- Se₂SrZn [No. 122]: ML-r2SCAN and r2SCAN+rVV10 electronic permittivity 5.72
- FeGaS₇Tb₃ [No. 4]: ML-HSE06 electronic permittivity 6.30
- Hg₉O₂₇SiV₆Zn [No. 64]: ML-r2SCAN0 electronic permittivity 4.08
- CdGe₂N₄Zn [No. 82]: ML-HSE06 electronic permittivity 5.54